Estimates, from a fitted model

# ML-estimated cell parameter a [Å]; ML-estimated melting point [K]; ML-estimated thermal conductivity [W/(m K)]; ML-estimated formation enthalpy [eV/at.]; ML-estimated volume per atom V₀ [Å³/atom]
hexagonal Zn0.8Ba0.2S (P63mc): 5.901, 1601, 1.5, -1.30, 21.8
cubic As4SnSr4 (P-43n): 11.34, 1549, 1.2, -1.09, 29.8
LiSnTe2 (Fm-3m): 6.34, 905, 10, -0.59, 27.5
PrAl4Ge2Au (R-3m): 4.190, 1316, 16, -0.54, 20.1
trigonal Br8Cs3Re2 (P3121): 9.89, 777, 0.47, -1.25, 35.8
hexagonal ClTi (P63mc): 3.699, 1119, 3.8, -1.32, 19.43
tetragonal Rb1.6K0.4NiO2 (I4/mmm): 4.454, 1069, 1.7, -1.35, 22.3
tetragonal CsLiSe2Zn (I4/mmm): 4.421, 1252, 1.1, -1.27, 25.9
rhombohedral Ce0.13Sc0.87 (R-3m): 4.501, 1521, 8, -0.12, 26.0
cubic Ag4Se4Sn (P-43n): 10.40, 906, 0.26, -0.24, 24.3
cubic Nd2Se7Ti2 (Fd-3m): 9.93, 1490, 0.67, -1.64, 23.3
trigonal CF2Gd2 (P-3m1): 3.793, 1906, 3.8, -2.61, 15.78
cubic CaMg2NdO4 (Fm-3m): 5.802, 2262, 19, -3.15, 12.23
tetragonal BrLa2NdO4 (P4/mmm): 3.948, 2084, 2.4, -3.57, 18.53
hexagonal GdMo13Si9 (P-6m2): 9.36, 2228, 12, -0.43, 14.92
tetragonal Zr0.73Cd0.27O2 (P42/nmc): 4.869, 2012, 2.9, -3.23, 11.89